formula	space group	method	remark	result
hexagonal Ca14InBi (20-21) surface	P-6m2	ML-DFT-r2SCAN	-	specific surface energy 0.52 J/m^2
non-crystalline Zr0.65Al0.35O0.73N0.73	-	ML-r²SCAN+rVV10	a learned potential made the glass	formation energy -2.47 eV per atom